Estimated by a model fitted to DFT

Crystal & Functional & Remark & Interfacial work of separation [J/m²] \\
\hline
cubic HoTl(111) grown on cubic Ir(100) & surrogate r²SCAN+rVV10 & - & 4.38 \\
Ga(010)–MgF$_2$(101) interface & surrogate r²SCAN+rVV10 & this method failed a lab check: a work of adhesion's change between two substrates & 0.4 \\
cubic LuS(100) grown on cubic BN(100) & surrogate r²SCAN+rVV10 & this method failed a lab check: work of separation & 3.38 \\
hexagonal YGa$_2$(11$\bar{2}$0) grown on hexagonal Pm(0001) & surrogate r²SCAN+rVV10 & - & 2.36 \\
cubic YZn(110) grown on cubic Ta$_3$Al$_2$C(110) & surrogate r²SCAN+rVV10 & - & 3.34 \\
P213 FeSi(110) on P3121 GeO2(10-11) & surrogate r²SCAN+rVV10 & - & 1.51 \\
cubic ScNiSb(100) grown on β-ThCl$_4$(001) & surrogate r²SCAN+rVV10 & - & 0.76 \\
fcc Cu(111) grown on CsCl-type YAg(100) & surrogate r²SCAN+rVV10 & - & 2.98 \\